Machine-learning estimates, not calculations

ML-estimated r2SCAN+rVV10 run on Pm-3m Pd3Sn(110) on Fm-3m CaSe(100) (remark: this method failed a lab check: work of separation) finished: work of separation = 1.37 J/m²
ML-estimated r2SCAN+rVV10 run on PtSn(10-10)/CuGaSe2(110) junction (remark: this method failed a lab check: work of separation) finished: work of separation = 1.18 J/m²
ML-estimated r2SCAN+rVV10 run on YSi(111)/Ca(111) junction finished: work of separation = 1.47 J/m²
ML-estimated r2SCAN+rVV10 run on ScSi(111)/Ta2Ni(110) junction finished: work of separation = 3.84 J/m²
ML-estimated r2SCAN+rVV10 run on SrPd2(100)/Hf3Al3C5(0001) junction finished: work of separation = 3.09 J/m²
ML-estimated r2SCAN+rVV10 run on Mg(10-11)/Ca2Si(001) junction (remark: this method failed a lab check: work of separation) finished: work of separation = 1.08 J/m²
ML-estimated r2SCAN+rVV10 run on ZnCN2(110)/Li2Se(110) junction finished: work of separation = 0.81 J/m²
ML-estimated r2SCAN+rVV10 run on Nb(110) on Ti-ended Ti3AlC2(0001) (312 MAX structure) (remark: this method has passed no lab check, and failed one on pairs that react) finished: work of separation = 4.43 J/m²
ML-estimated r2SCAN+rVV10 run on HfSi2(010)/NdSF(001) junction (remark: this method failed a lab check: work of separation) finished: work of separation = 1.75 J/m²
ML-estimated r2SCAN+rVV10 run on ZrPtGe(101)/Al(100) junction finished: work of separation = 3 J/m²
ML-estimated r2SCAN+rVV10 run on CuPd(110) deposited on LiTaO3(10−10) (remark: this method failed a lab check: a work of adhesion's change between two substrates) finished: work of separation = 1.03 J/m²
ML-estimated r2SCAN+rVV10 run on Au(100)/RuAl(100) junction finished: work of separation = 4.21 J/m²
ML-estimated r2SCAN+rVV10 run on TaB2(10-11)/Ni3Si(111) junction finished: work of separation = 3.87 J/m²
ML-estimated r2SCAN+rVV10 run on TiW(100) [bcc (100)]/YInO3(10-10) junction (remark: this method failed a lab check: work of separation) finished: work of separation = 2.87 J/m²
ML-estimated r2SCAN+rVV10 run on I4/m Nb5Te4(110) on P63/mmc Ti(0001) finished: work of separation = 2.36 J/m²
ML-estimated r2SCAN+rVV10 run on NbB(010)/MgPdF6(01-12) junction (remark: this method failed a lab check: work of separation) finished: work of separation = 5.44 J/m²